Calculated results with some random noise added

{"formula": "monoclinic HfO2", "sg": "P21/c", "case": "vacancy of Hf next to interstitial H", "xc": "approximate DFT-HSE06", "remark": "the host may rearrange around v_Hf–H_i(0); the host may rearrange around v_Hf(0)", "E_bind (neutral pair from neutral constituents, energy released on pairing) [eV]": 5.05}